Neural-network predictions for possibly hypothetical materials:

Q: What does ML-HSE06 give for Mg₂ScGaH₂Ru₂N₄ in P3̄m1?
A: The energy of formation is -0.6 eV/atom.

Task: estimate the ML-r2SCAN result for the (213̄1) surface plane of Mn₄FeGe₃ in P3̄1m.
Answer: adsorption energy of H by r2SCAN -0.7 eV